Estimated by a model fitted to DFT

formula, functional, remark, work of separation [J/m²]
HfRu(110) (Pm3̄m)/TaSi₂(101̄0) (P6₄22) interface, ML-estimated r2SCAN+rVV10, -, 4.54
MgPd(110) (Pm3̄m)/Na₂PtO₂(011) (Immm) interface, ML-estimated r2SCAN+rVV10, this method failed a lab check: work of separation, 0.74
Nd₂O₂Te(103) (I4/mmm)/Sr₂Ta₂O₇(010) (Cmcm) interface, ML-estimated r2SCAN+rVV10, -, 0.88
InTe(111) (Fm3̄m)/ZrS₂(0001) (P3̄m1) interface, ML-estimated r2SCAN+rVV10, this method failed a lab check: work of separation, 0.42
P63/mmc Mg(10-10) on Pnnm CaCl2(010), ML-estimated r2SCAN+rVV10, this method failed a lab check: work of separation, 0.26
RbO(013) (Immm)/ZnSe(110) (F4̄3m) interface, ML-estimated r2SCAN+rVV10, -, 0.21
Pnma TiSi(110) on Pm-3m MgAg(110), ML-estimated r2SCAN+rVV10, -, 1.77
P-6m2 LiPd(10-11) on Pm-3m TaIr3(111), ML-estimated r2SCAN+rVV10, -, 3.65
Cu(110) (Fm3̄m)/MgTe₂(110) (Pa3̄) interface, ML-estimated r2SCAN+rVV10, this method failed a lab check: work of separation, 1.72
film of Pt(111) on PbF₂(110), ML-estimated r2SCAN+rVV10, this method failed a lab check: a work of adhesion's change between two substrates, 0.68
CuSe₂(001) (Pnnm)/CdCl₂(0001) (R3̄m) interface, ML-estimated r2SCAN+rVV10, this method failed a lab check: work of separation, 0.2
Cs₂PtC₂(101̄0) (P3̄m1)/BaF₂(111) (Fm3̄m) interface, ML-estimated r2SCAN+rVV10, -, 0.19